Crystal  Symmetry  Case  Method  Remark  Result
tetragonal S$_4$Sn$_5$Te  I4  -  ML-HSE06  -  estimated VBM–CBM gap 0.61 eV
monolayer HfSe$_2$ on a Cr(110) electrode  -  -  ML-r²SCAN+rVV10  -  unrelaxed interfacial cleavage energy 1.88 J/m²
orthorhombic HfO$_3$Sn  Pnma  O$_{i}$, in the growth that favours it most  ML-r²SCAN+rVV10 with HSE06 band edges  further charges may be stable  defect formation energy at mid-gap 1.10 eV
amorphous Sr55Si38Y7 oxide  -  -  ML-r2SCAN  a learned potential made the glass  estimated band gap (tail states included) 4.06 eV
tetragonal Au$_9$Ge$_2$In$_3$OsTi$_{18}$  P$\bar{4}$2m  -  ML-r²SCAN+rVV10  -  formation energy from the elements -0.44 eV per atom
(210) orthorhombic BaInPt surface  Pnma  -  ML-r2SCAN  -  surface formation energy 0.60 J/m²
(0001) rhombohedral Bi$_6$O$_{12}$W surface  R$\bar{3}$  from the bulk band edges  ML-HSE06  -  IP 6.20 eV
(101) orthorhombic Hf$_3$Si$_4$ surface  Cmcm  -  ML-r2SCAN  -  surface formation energy 1.58 J/m²
rhombohedral K$_3$S$_8$Y$_3$Zr  R$\bar{3}$m  -  ML-r²SCAN+rVV10  -  effective mass of holes 0.94 m0
Ta6GaSn  Pm-3  (221) surface  ML-r2SCAN  -  work function φ 3.99 eV
Ag/GaN(000$\bar{1}$)  -  -  ML-r²SCAN with HSE06 band edges  this method failed a lab check  barrier height Φ$_{Bn}$ 2.51 eV
(10$\bar{1}$7) rhombohedral Br$_{12}$Fr$_4$KNaY$_2$ surface  R3m  -  ML-r2SCAN  -  IP 6.19 eV
cubic IrPbSn  F$\bar{4}$3m  -  ML-r2SCAN  -  G 28.8 GPa
PbTiO$_3$/NaSb$_{0.75}$Ta$_{0.25}$O$_3$ heterojunction grown on PbSn$_{0.75}$Ti$_{0.25}$O$_3$(001)  -  -  an ML model of a dielectric-dependent hybrid + spin-orbit coupling  this method failed a lab check  valence-band offset (PbTiO$_3$ minus NaTa$_{0.25}$Sb$_{0.75}$O$_3$) 1.55 eV
Fm-3m CoSi2(111) on R-3 CaSnO3(0001)  -  -  ML-r²SCAN+rVV10  this method failed a lab check  work of separation W$_{sep}$ 0.49 J/m²
tetragonal Cu$_2$ZnSiTe$_4$(001) covered by tetragonal HfO$_2$(100)  -  -  ML-r²SCAN+rVV10 with HSE06 band edges  -  valence-band offset (HfO$_2$ minus Cu$_2$ZnSiTe$_4$) -3.39 eV
orthorhombic OsAs$_2$(010)/orthorhombic Ta$_3$N$_5$(001)  -  -  ML-r²SCAN+rVV10  this method failed a lab check  work of separation W$_{sep}$ 1.22 J/m²
amorphous SiO2/HfO2 with an oxide layer of 75% Rb and 25% W  -  -  ML-r2SCAN  a learned potential made the glass; this method failed a lab check; the HfO2 is largely crystalline  ΔV$_T$ -1.631 V
monolayer α-In$_2$Se$_3$ (octahedral In down) on a NbSe$_2$ electrode  -  -  ML-r²SCAN+rVV10 with HSE06 band edges  this method failed a lab check  barrier height Φ$_{Bn}$ 0.34 eV
a-Sc–La–O–N (34.7 at.% Sc, 7.1 at.% La, 49.5 at.% O and 8.7 at.% N)  -  -  ML-r2SCAN  a learned potential made the glass  DC dielectric constant 23.2
NaNbO₃/KTaO₃ on BiAl₀.₇₅Sc₀.₂₅O₃(001)  -  -  an ML model of a dielectric-dependent hybrid + spin-orbit coupling  this method failed a lab check  conduction-band offset (KTaO$_3$ minus NaNbO$_3$) 0.26 eV
hexagonal PdTe(10$\bar{1}$0)/SiO$_2$(110) [I$\bar{4}$2d]  -  -  ML-r²SCAN+rVV10  this method failed a lab check  work of separation W$_{sep}$ 0.91 J/m²
Ta2SnC  P63/mmc  (10-13) surface  ML-PBEsol  -  work function φ 4.04 eV
tetragonal Ba$_2$KO$_{10}$Ta$_3$  P4/mmm  -  ML-r2SCAN  -  m$_e$* 0.45 m0